Surrogate-model predictions

formula & space group & system & functional & binding energy (positive if they attract) (F_S(-1) + Co_i(0) → F_S–Co_i(-1)) [eV] \\
\hline
2H-MoS2 & P63/mmc, #194 & defect pair of F substituting for S and a Co interstitial defect & surrogate HSE06 & 0.74 \\